ZrF4 (zirconium(IV) fluoride) in P2_1/c, #14, Mn(i) center
functional: ML-r²SCAN with HSE06 band edges
remark: further charges may be stable
transition level above valence band (+1/0): 6.2 eV

BaCdHf7O16 in R3, #146, In(Cd) center
functional: ML-DD-RSH-CAM
remark: further charges may be stable
transition level above valence band (+1/0): 5.4 eV